| Compound | Space group | Theory | Remark | Result |
|---|---|---|---|---|
| orthorhombic Sc₂Nb₅GaNi₆B₆ | Pmm2, No. 25 | ML-r²SCAN | - | bulk modulus K 214 GPa |
| NbH2 on AlP(001) | - | ML-r2SCAN with HSE06 band edges | this method failed a lab check | n-type Schottky barrier height 0.6 eV |